Rough figures, taken from calculations and perturbed at random

Task: estimate the approximate HSE06 result for a vacancy left by a missing O atom paired with a vacancy left by a missing Zr atom at nearest-neighbour distance in monoclinic ZrO2 (remark: the host may rearrange around v_O–v_Zr(+2); a lower state of v_O–v_Zr(+2) may be missing; the host may rearrange around v_O–v_Zr(+1)).
Answer: thermodynamic charge transition level (+2/+1) from the valence band 0.99 eV

Q: What does approximate HSE06 give for substitutional scandium on the hafnium sublattice beside carbon at an oxygen site in HfZrO4 (Pc) (an ordered alloy)?
A: The +2/+1 ionization level above the VBM is 3.22 eV.

Q: What does approximate HSE06 give for the Be_Ga-V_Ga pair in wurtzite GaN (P63mc) (remark: Be_Ga–v_Ga(+1) can rearrange into a lower defect; the host may rearrange around Be_Ga–v_Ga(+1); Be_Ga–v_Ga(0) can rearrange into a lower defect; Be_Ga–v_Ga can rearrange into a lower defect)?
A: The transition level above valence band (+1/0) is 1.14 eV.

Task: estimate the approximate HSE06 result for the V_W-H_i pair in bulk 2H-WSe2 (remark: at or just beyond a band edge in HSE06).
Answer: -2/-3 level relative to the VBM 1.08 eV

Q: What does approximate HSE06 give for a vacancy on the O sublattice in the first coordination shell of Si on the Hf sublattice in hafnon, HfSiO4?
A: The ε(-1/-2) referenced to the valence band edge is 5.38 eV.

Task: estimate the approximate HSE06 result for one Li atom in place of a host Zn atom next to Ag on the Zn sublattice in wurtzite ZnO.
Answer: location of ε(0/-1) above the valence band edge 0.86 eV

Q: What does approximate HSE06 give for a nearest-neighbor pair of a vacant N site and Be at an Al site in wurtzite AlN?
A: The transition level above valence band (+2/+1) is 1.67 eV.

Q: What does approximate HSE06 give for a complex of Al occupying one Sc site and Mg occupying one Sc site at nearest-neighbour separation in bixbyite Sc2O3?
A: The 0/-1 level relative to the VBM is 0.89 eV.

Task: estimate the approximate HSE06 result for an O atom at an interstitial site beside interstitial H in cubic Y2O3 (Ia-3).
Answer: transition level above valence band (-1/-3) 4.51 eV

Q: What does approximate HSE06 give for a single C interstitial adjacent to the Zn-on-Si substitution in silicon (remark: Zn_Si–C_i can rearrange into a lower defect)?
A: The ε(-1/-2) above the valence band maximum is 0.95 eV.

Q: What does approximate HSE06 give for substitutional Cl on the Te site and interstitial H on neighbouring sites in zinc-blende CdTe?
A: The +2/0 level relative to the VBM is 0.32 eV.

Q: What does approximate HSE06 give for the C_O-Lu_Hf pair in monoclinic HfO2?
A: The ε(+2/0) − E_V is 3.63 eV.

Q: What does approximate HSE06 give for Al vacancy in α-Al2O3 (remark: v_Al can rearrange into a lower defect)?
A: The transition level above valence band (-1/-2) is 2.25 eV.

Q: What does approximate HSE06 give for a complex of a fluorine atom occupying a sulfur site and a vacant sulfur site in 2H-MoS2 (P63/mmc)?
A: The transition level above valence band (0/-1) is 0.98 eV.

Task: estimate the approximate HSE06 result for one F atom in an interstitial position directly beside one N atom in place of a host O atom in crystalline InGaZnO4, with Ga and Zn ordered in rows (remark: N_O–F_i(+1) can rearrange into a lower defect; the host may rearrange around N_O–F_i(+1); N_O–F_i(0) can rearrange into a lower defect; the host may rearrange around N_O–F_i(0); N_O–F_i can rearrange into a lower defect).
Answer: transition level above valence band (+1/0) 1.98 eV

Task: estimate the approximate HSE06 result for S on C's site next to Si on C's site in 4H-SiC.
Answer: transition level above valence band (+2/+1) 2.71 eV